| Crystal | Method | Remark | Work of separation [J m⁻²] |
|---|---|---|---|
| Zn(0001)/Si-terminated V$_{3}$Si(111) stack | ML-r²SCAN+rVV10 | this method failed a lab check | 2.65 |
| K(110)/CaF$_{2}$(110) stack | ML-r²SCAN+rVV10 | this method failed a lab check | 0.34 |
| Sn(100)/BaO-terminated BaTiO$_{3}$(001) stack | ML-r²SCAN+rVV10 | this method failed a lab check | 0.49 |
| Cu(111)/V$_{2}$C(111) stack | ML-r²SCAN+rVV10 | this method failed a lab check | 3.14 |
| CuAu(101) on ZrO2(−111) (baddeleyite structure) | ML-r²SCAN+rVV10 | this method failed a lab check | 0.89 |
| Ag(111)/W$_{2}$C(111) stack | ML-r²SCAN+rVV10 | this method failed a lab check | 2.42 |
| Nb(110)/La$_{2}$O$_{3}$(0001) stack | ML-r²SCAN+rVV10 | this method failed a lab check | 1.61 |
| In(101)/LiCl(110) stack | ML-r²SCAN+rVV10 | this method failed a lab check | 0.30 |
| La(111)/Ti$_{5}$Si$_{3}$(10$\bar{1}$0) stack | ML-r²SCAN+rVV10 | this method failed a lab check | 2.72 |
| Sc(0001) on TiO2-ended SrTiO3(001) (cubic perovskite structure) | ML-r²SCAN+rVV10 | this method failed a lab check | 3.28 |
| Ni(111)/TaN-terminated Ta$_{2}$N(10$\bar{1}$1) stack | ML-r²SCAN+rVV10 | this method failed a lab check | 3.41 |
| Au(111)/MgAl$_{2}$O$_{4}$(001) stack | ML-r²SCAN+rVV10 | this method failed a lab check | 0.66 |
| Pd(001)/ZrSiO$_{4}$(100) stack | ML-r²SCAN+rVV10 | this method failed a lab check | 1.07 |
| Ru(0001)/OsO$_{2}$(110) stack | ML-r²SCAN+rVV10 | this method failed a lab check | 2.76 |
| AgMg(110) on In2O3(11−20) (corundum structure) | ML-r²SCAN+rVV10 | this method failed a lab check | 1.89 |
| TiN(001)/polar orthorhombic hafnia-structured ZrO$_{2}$(110) stack | ML-r²SCAN+rVV10 | this method failed a lab check | 1.50 |
| CuAu(101) on ZrN(001) (rock salt structure) | ML-r²SCAN+rVV10 | this method failed a lab check | 2.35 |
| Pd(111) on ZrSi(111) (FeB structure) | ML-r²SCAN+rVV10 | this method failed a lab check | 4.33 |
| Sb(0001)/LiNbO$_{3}$(11$\bar{2}$0) stack | ML-r²SCAN+rVV10 | this method failed a lab check | 0.31 |
| Zn(0001)/rutile-structured TiO$_{2}$(110) stack | ML-r²SCAN+rVV10 | this method failed a lab check | 0.86 |
| Mo(110)/YPO$_{4}$(100) stack | ML-r²SCAN+rVV10 | this method failed a lab check | 1.02 |
| Rh(111)/Ti$_{2}$N(110) stack | ML-r²SCAN+rVV10 | this method failed a lab check | 4.57 |
| Tl(0001)/WO$_{3}$(010) stack | ML-r²SCAN+rVV10 | this method failed a lab check | 0.65 |
| Sb(0001)/MgO(001) stack | ML-r²SCAN+rVV10 | this method failed a lab check | 0.31 |
| Re(0001)/BaF$_{2}$(110) stack | ML-r²SCAN+rVV10 | this method failed a lab check | 0.49 |
| TiN(001) on HfGeO4(112) (scheelite structure) | ML-r²SCAN+rVV10 | this method failed a lab check | 1.86 |
| Rh(111)/Hf-terminated SrHfO$_{3}$(010) stack | ML-r²SCAN+rVV10 | this method failed a lab check | 1.61 |
| Tl(0001) on W-ended WC(0001) (tungsten carbide structure) | ML-r²SCAN+rVV10 | this method failed a lab check | 2.06 |
| Ag(111)/InTaO$_{4}$($\bar{1}$11) stack | ML-r²SCAN+rVV10 | this method failed a lab check | 0.85 |
| K(110) on Hf-ended HfB2(0001) (aluminium diboride structure) | ML-r²SCAN+rVV10 | this method failed a lab check | 1.09 |
| Pt$_{3}$Sn(111)/W$_{2}$C(111) stack | ML-r²SCAN+rVV10 | this method failed a lab check | 3.55 |
| CuAu(101)/YAlO$_{3}$(001) stack | ML-r²SCAN+rVV10 | this method failed a lab check | 1.11 |